Properties predicted by machine learning for materials that may not exist:

Within ML-r2SCAN+rVV10 with HSE06 band edges, Al_Ge in Cu2BaGeSe4 in P3121, trigonal (remark: further charges may be stable) is found to have a transition level above valence band (0/-1) of 0.07 eV.
V_Ce in ZnAlCeF9 in P3, trigonal was studied in ML-HSE06 (remark: further charges may be stable), where its transition level above valence band (0/-1) equals 2.13 eV.
Within ML-r2SCAN with HSE06 band edges, In_Ge in GeSi3 in P-4m2, tetragonal (remark: further charges may be stable) is found to have a transition level above valence band (0/-1) of 0.04 eV.
Within ML-r2SCAN+rVV10 with HSE06 band edges, Li on Zn's site in Cd2ZnTe3 in Cc (remark: further charges may be stable) is found to have a transition level above valence band (0/-1) of 0.03 eV.